Rough figures, taken from calculations and perturbed at random.

Going by approximate r²SCAN (VASP, relaxed), the shift of the electron barrier for Se_Si at the a-Co<sub>0.50</sub>Si<sub>0.50</sub>/Si contact (sample 2, plane 1, site 1, neighbours: 1 Co, 3 Si) should be about -0.47 eV.
Note that the approximate r²SCAN+rVV10 with HSE06 band edges valence offset (film less substrate) for R-3m Bi2Se3(0001) on F-43m InP(111)B is about 1.05 eV.
We report the approximate r²SCAN transition level above valence band (0/-1) for the C-Cu pair (C<sub>O</sub>–Cu<sub>i</sub>) in monoclinic hafnium oxide (P2<sub>1</sub>/c) (remark: a level of C_O–Cu_i may be missing) as 2.59 eV.
Note that the approximate r²SCAN solute-vacancy binding energy (positive if they attract) for Ta-vacancy-assisted migration of Ta-site In in bcc tantalum (Im-3m) is about 0.3 eV.
Turning to Ca migration by the interstitial mechanism in HfO2 (Pca21, polar orthorhombic, charge +2) (remark: r2SCAN's barrier changed by +0.47 eV from the smaller supercell to the larger, so it may not be converged in the cell's size), the approximate r²SCAN upper bound on the migration barrier (in all three dimensions) amounts to about 2.83 eV.
The approximate r²SCAN number for the top of the highest hop in which the guest moves of O-vacancy-assisted migration of O-site S in tetragonal tin monoxide (P4/nmm, charge state +2) is 0.13 eV.
Approximate r²SCAN puts the binding energy (positive if they attract) (Al_Zr(0) + Si_Zr(0) → Al_Zr–Si_Zr(0)) for the Al-Si pair (Al<sub>Zr</sub>–Si<sub>Zr</sub>) in baddeleyite (zirconia) at about 1.25 eV.
In this work, the transition level above valence band (0/-1) for the C-C pair (C<sub>N</sub>–C<sub>N</sub>) in c-boron nitride at the approximate PBE0 level is 1.44 eV.
